| Compound | Symmetry | Method | Specific isochoric heat capacity c_v at T = 298 K [J/g·K] |
|---|---|---|---|
| tetragonal LaBeSi₃ | I4mm | ML-r2SCAN | 0.46 |
| cubic Ba₂YZn₂₆Cu₁₃ | Fm-3c | ML-r2SCAN | 0.34 |
| triclinic Ir₃SnO₈ | P-1 | ML-r2SCAN | 0.26 |
| hexagonal Nd₃MnGaS₇ | P6₃ | ML-r2SCAN | 0.35 |